These calculated values have been blurred a little, so none is exact

{"compound": "polar orthorhombic HfO2", "space_group": "Pca21", "system": "scandium–vacancy defect pair (Sc_Hf–V_O)", "method": "approximate HSE06", "acceptor level (-/0) above Ev [eV]": 3.8}
{"compound": "4H-SiC", "space_group": "P63mc", "system": "Al on Si's site next to Si on C's site", "method": "approximate HSE06", "remark": "Al_Si–Si_C(+4) may not be converged", "pairing energy (positive means attraction) for Al_Si^{0} + Si_C^{+} + 3 h⁺ -> (Al_Si–Si_C)^{4+} [eV]": 1.83}
{"compound": "zinc blende InP", "system": "beryllium–vacancy defect pair (Be_In–V_In)", "method": "approximate HSE06", "remark": "Be_In–v_In(0) can rearrange into a lower defect; the host may rearrange around Be_In–v_In(0); Be_In–v_In can rearrange into a lower defect", "transition level (3-/0) below Ec [eV]": 0.28}
{"compound": "baddeleyite (ZrO2)", "system": "aluminum–silicon defect pair (Al_Zr–Si_Zr)", "method": "approximate HSE06", "pairing energy (positive means attraction) for neutral pair from neutral constituents [eV]": 1.63}
{"compound": "diamond cubic Si", "system": "sulfur–chlorine defect pair (S_Si–Cl_i)", "method": "approximate HSE06", "donor level (0/+) above Ev [eV]": 1.01}
{"compound": "wurtzite GaN", "space_group": "P63mc", "system": "Mn on Ga's site next to interstitial Ga", "method": "approximate HSE06", "remark": "Mn_Ga–Ga_i(+2) has rearranged away from the named sites; Mn_Ga–Ga_i(+1) has rearranged away from the named sites", "double donor level (+/2+) below Ec [eV]": 0.82}
{"compound": "α-quartz SiO2", "space_group": "P3221", "system": "germanium–fluorine defect pair (Ge_Si–F_i)", "method": "approximate HSE06", "remark": "Ge_Si–F_i can rearrange into a lower defect; F_i can rearrange into a lower defect", "pairing energy (positive means attraction) for neutral pair from neutral constituents [eV]": 0.5}
{"compound": "wurtzite AlN", "system": "hydrogen–nitrogen defect pair (H_i–N_i)", "method": "approximate HSE06", "transition level (2-/0) above Ev [eV]": 5.12}
{"compound": "HfZrO4", "space_group": "Pc", "system": "aluminum–tantalum defect pair (Al_Zr–Ta_Hf), chemically ordered alloy", "method": "approximate HSE06", "remark": "the host may rearrange around Al_Zr–Ta_Hf(+2); the host may rearrange around Al_Zr(+1)", "pairing energy (positive means attraction) for Al_Zr^{+} + Ta_Hf^{+} -> (Al_Zr–Ta_Hf)^{2+} [eV]": 0.21}
{"compound": "monoclinic Ga2O3", "system": "indium–vacancy defect pair (In_Ga–V_Ga)", "method": "approximate HSE06", "remark": "In_Ga–v_Ga can rearrange into a lower defect", "acceptor level (-/0) above Ev [eV]": 1.13}
{"compound": "Al2O3", "space_group": "R-3c", "system": "helium interstitial migration, corundum, net charge 0", "method": "approximate r2SCAN", "E_mig for 3D diffusion [eV]": 1.94}
{"compound": "SiGe", "space_group": "F-43m", "system": "O migration by the interstitial mechanism, ordered zinc-blende, charge 0", "method": "approximate HSE06", "remark": "The final single points moved r2SCAN's barrier by -0.16 eV, so it depends on the k-points, or on which electronic state a run finds", "E_mig for 3D diffusion [eV]": 2.72}
{"compound": "C", "space_group": "Fd-3m", "system": "Al on C's site next to O on C's site", "method": "approximate HSE06", "pairing energy (positive means attraction) for neutral pair from neutral constituents [eV]": 5.35}